Machine-learning estimates, not calculations

Q: What does ML-estimated r2SCAN+rVV10 give for a Cmcm TiSi<sub>2</sub>(021)/P6<sub>3</sub>/mmc CaIn<sub>2</sub>P<sub>2</sub>(10-10) junction (remark: this method failed a lab check: work of separation)?
A: The work of separation is 1.02 J/m².

Q: What does ML-estimated r2SCAN+rVV10 give for a P4<sub>1</sub>2<sub>1</sub>2 SiO<sub>2</sub>(001)/F-43m LiZnN(100) junction?
A: The work of separation is 3.15 J/m².